Estimated by a model fitted to DFT

Q: What does ML-HSE06 give for vanadium (V, which isn't a vacancy) on Si's site next to vanadium (V, which isn't a vacancy) on Si's site in 4H-SiC in P63mc (remark: shallow levels aren't counted)?
A: The (2−/−) defect level above the top of the valence band is 2.59 eV.

Task: estimate the estimated HSE06 result for C on Hf's site next to interstitial Li in monoclinic HfO2 in P21/c (remark: shallow levels aren't counted).
Answer: (2+/3+) defect level above the top of the valence band 0.17 eV

Task: estimate the estimated HSE06 result for the Sn-Ba pair (Sn_Zr–Ba_Zr) in monoclinic ZrO2 in P21/c (remark: shallow levels aren't counted).
Answer: (2−/0) defect level above the top of the valence band 1.74 eV

Task: estimate the ML-HSE06 result for the Sr-Se pair (Sr_Hf–Se_O) in ordered Hf0.5Zr0.5O2 in Pc (ordered alloy) (remark: shallow levels aren't counted).
Answer: (2−/0) defect level above the top of the valence band 2.29 eV

Task: estimate the ML-HSE06 result for the Ga-Cu pair (Ga_i–Cu_i) in monoclinic Ga2O3 (remark: shallow levels aren't counted).
Answer: (0/2+) defect level above the top of the valence band 4.09 eV

Task: estimate the estimated HSE06 result for the Sc-P pair (Sc_Si–P_N) in beta-Si3N4 (remark: shallow levels aren't counted).
Answer: (3−/−) defect level above the top of the valence band 5.64 eV

Task: estimate the estimated HSE06 result for the Cu-vacancy pair (Cu_i–V_Si) in α-quartz SiO2 in P3221 (remark: shallow levels aren't counted).
Answer: (0/+) defect level above the top of the valence band 2.57 eV

Q: What does surrogate HSE06 give for the N-Nb pair (N_i–Nb_Sn) in rutile SnO2 (remark: shallow levels aren't counted)?
A: The (+/2+) defect level above the top of the valence band is 1.48 eV.

Q: What does ML-HSE06 give for Fe on Al's site next to Fe on Al's site in alpha-Al2O3 in R-3c (remark: shallow levels aren't counted)?
A: The (0/+) defect level above the top of the valence band is 1.07 eV.

Q: What does ML-predicted HSE06 give for the Ge-Ca pair (Ge_Ga–Ca_Ga) in GaN (remark: shallow levels aren't counted)?
A: The (0/+) defect level above the top of the valence band is 0.18 eV.

Q: What does ML-HSE06 give for the Ge-Br pair (Ge_Ti–Br_O) in anatase TiO2 (remark: shallow levels aren't counted)?
A: The (+/3+) defect level above the top of the valence band is 1.03 eV.

Q: What does surrogate HSE06 give for the Si-Mn pair (Si_i–Mn_i) in Si (remark: shallow levels aren't counted)?
A: The (−/0) defect level above the top of the valence band is 1.13 eV.

Q: What does estimated HSE06 give for the Zr-Cd pair (Zr_In–Cd_Ga) in InGaZnO4 in P2/m (ordered alloy) (remark: shallow levels aren't counted)?
A: The (0/+) defect level above the top of the valence band is 0.37 eV.

Q: What does estimated HSE06 give for the Zn-La pair (Zn_Sc–La_Sc) in bixbyite Sc2O3 (remark: shallow levels aren't counted)?
A: The (0/+) defect level above the top of the valence band is 0.9 eV.

Task: estimate the ML-predicted HSE06 result for the N-H pair (N_i–H_i) in AlN (remark: shallow levels aren't counted).
Answer: (2−/0) defect level above the top of the valence band 4.27 eV

Task: estimate the ML-HSE06 result for the H-Cl pair (H_i–Cl_i) in cubic Y2O3 in Ia-3 (remark: shallow levels aren't counted).
Answer: (0/+) defect level above the top of the valence band 2.15 eV